Machine-learning estimates, not calculations

Formula  Functional  Remark  Work of separation [J/m²]
Fm-3m Ag(110) on Fm-3m SnTe(111)  surrogate r2SCAN+rVV10  this method failed a lab check: work of separation  0.99
P63/m Si3N4(10-10) on Pbam Bi2Al4O9(010)  surrogate r2SCAN+rVV10  -  2.56